Surrogate-model predictions for possibly hypothetical materials (not simulated directly):

NiSc2O5 (space group C2/m) (at 300 K) was studied in ML-r2SCAN+U, where its isotopically pure lattice thermal conductivity equals 13.7 W m⁻¹ K⁻¹.